Surrogate-model predictions

P4/mmm CoPt(001) on Fm-3m InTe(100) by ML-r²SCAN+rVV10 => work of separation 2.38 J/m²
zinc-blende ZnTe(110) covered by tetragonal Mn2Au(001) by ML-r²SCAN+rVV10 (remark: this method failed a lab check: work of separation) => work of separation 1.39 J/m²
columbite MgNb2O6(010) covered by delafossite PtCoO2(0001) by ML-r²SCAN+rVV10 (remark: this method failed a lab check: work of separation) => work of separation 2.6 J/m²
cubic HfC(100) covered by cubic LaRh2(111) by ML-r²SCAN+rVV10 => work of separation 2.34 J/m²
rhombohedral CaPtF6(01-12) covered by spinel Mg2GeO4(111) by ML-r²SCAN+rVV10 => work of separation 1.44 J/m²
cubic BaMoO3(111) covered by cubic ScPd3(111) by ML-r²SCAN+rVV10 => work of separation 3.18 J/m²
cubic GaSb(100) covered by cubic InP(110) by ML-r²SCAN+rVV10 => work of separation 1.13 J/m²
hexagonal Co(10-10) covered by rhombohedral Ti8C5(01-15) by ML-r²SCAN+rVV10 => work of separation 3.14 J/m²